formula  symmetry  case  functional  remark  result
Rb2K5GaAs2  C2/m  -  ML-DFT (r2SCAN)  -  ΔHf -0.38 eV atom⁻¹
CaBeSi2O6  #15  O vacancy (VO), in the growth limit that most favours this defect  ML-r2SCAN with HSE06 band edges  further charges may be stable  formation energy (EF = Eg/2) 1.22 eV
protactinium niobium oxide (Pa2Nb8O7)  #123  -  ML-DFT (r2SCAN)  -  bulk modulus 224 GPa
ZnBiS2F  #11  -  ML-DFT (r2SCAN)  -  shear modulus of elasticity 19.1 GPa
2L-SrSnNSCl(H2O)  -  -  ML-r2SCAN+rVV10  this method failed a lab check  interfacial work of separation 0.519 J/m^2
cesium neodymium hafnium telluride (Cs2Nd2HfTe6)  #12  -  ML-r2SCAN+rVV10  -  effective mass of a hole (m*h) 0.48 m₀
Sr5Pt3  I4/mcm  -  ML-DFT (r2SCAN)  -  estimated band gap 0.00 eV
amorphous As96Sc4 oxide  -  -  ML-hybrid DFT (HSE06)  a learned potential made the glass  estimated bandgap energy with band tails included 4.38 eV
amorphous Si79Y12Al9 oxynitride with 37% N  -  -  ML-DFT (r2SCAN)  a learned potential made the glass  static dielectric constant 7.7
intermetallic Ba2MgPd  #160  -  ML-r2SCAN+rVV10  -  Drude plasma frequency 2.34 eV
In2MoO4(TeO3)2  #14  Ta on the Mo site (TaMo), in the growth limit that most favours this defect  ML-r2SCAN+rVV10 with HSE06 band edges  further charges may be stable  formation energy (EF = Eg/2) 1.29 eV
intermetallic TiNb14Pt  #65  (0 0 1) slab  ML-DFT (r2SCAN)  -  vacuum work function 4.47 eV